Estimated by a model fitted to DFT

Compound, Symmetry, Case, Method, Migration barrier [eV]
titanium dioxide, P4₂/mnm, "diffusion of interstitial vanadium, rutile, 2+ charge state", ML-predicted r2SCAN meta-GGA, 1.54
alumina, R-3c, "diffusion of interstitial tungsten, corundum, 3+ charge state", ML-HSE06 hybrid DFT, 3.62
silicon nitride, P6₃/m, "diffusion of interstitial hafnium, β-phase, neutral charge state", ML-r2SCAN meta-GGA, 0.68
silicon carbide, F-43m, "migration of the Cd_C–V_C pair, 3C, 2+ charge state", ML-HSE06 hybrid DFT, 5.32
SiO2, P3221, "C migration by the interstitial mechanism, α-quartz, charge +4", surrogate r2SCAN meta-GGA, 1.63
indium phosphide, -, "diffusion of interstitial aluminum, 1+ charge state", ML-estimated r2SCAN meta-GGA, 1.23
zirconium silicate, I4₁/amd, "diffusion of interstitial bismuth, zircon-type, 1+ charge state", ML-estimated HSE06 hybrid DFT, 0.37
germanium, -, "diffusion of interstitial antimony, 2+ charge state", ML-HSE06 hybrid DFT, 1.36
CaF2, Fm-3m, "K migration by the vacancy mechanism, fluorite-type, on Ca's site, paired with a vacancy of Ca, charge -3", surrogate r2SCAN meta-GGA, 2.39
CdTe, F-43m, "Mo migration by the vacancy mechanism, zinc-blende, on Cd's site, paired with a vacancy of Cd, charge -2", surrogate r2SCAN meta-GGA, 1.41
tantalum nitride, P-6m2, "migration of the S_Ta–V_Ta pair, WC-type", estimated r2SCAN meta-GGA, 3.38
zinc selenide, -, "diffusion of interstitial sulfur, 2+ charge state", estimated r2SCAN meta-GGA, 0.79
Sc2O3, Ia-3, "Bi migration by the interstitial mechanism, bixbyite, charge +3", estimated r2SCAN meta-GGA, 1.98
LaAlO3, R-3c, "Pd migration by the interstitial mechanism, rhombohedral, charge 0", estimated HSE06 hybrid DFT, 1.12
gallium arsenide, -, "diffusion of interstitial zirconium, neutral charge state", ML-r2SCAN meta-GGA, 1.62
cobalt disilicide, Fm-3m, "migration of the Ga_Si–V_Si pair, fluorite-type", surrogate r2SCAN meta-GGA, 1.94
BAs, F-43m, "Cu migration by the interstitial mechanism, zinc-blende, charge -1", ML-predicted r2SCAN meta-GGA, 1.15
BeO, P63mc, "Nb migration by the vacancy mechanism, wurtzite, on Be's site, paired with a vacancy of Be, charge -1", surrogate r2SCAN meta-GGA, 2.42
gallium oxide, C2/m, "diffusion of interstitial tin, β-phase, neutral charge state", ML-HSE06 hybrid DFT, 0.67
boron nitride, P6₃/mmc, "diffusion of interstitial aluminum, hexagonal, neutral charge state", estimated r2SCAN meta-GGA, 0.39
magnesium oxide, -, "diffusion of interstitial iron, 3+ charge state", ML-estimated r2SCAN meta-GGA, 0.77
SiGe, F-43m, "diffusion of interstitial gold, ordered zinc-blende, neutral charge state", surrogate HSE06 hybrid DFT, 0.52
TiSi2, Fddd, "O migration by the vacancy mechanism, C54, on Si's site, paired with a vacancy of Si", estimated r2SCAN meta-GGA, 1.05
GaN, P63mc, "Pd migration by the interstitial mechanism, wurtzite, charge +1", surrogate r2SCAN meta-GGA, 0.6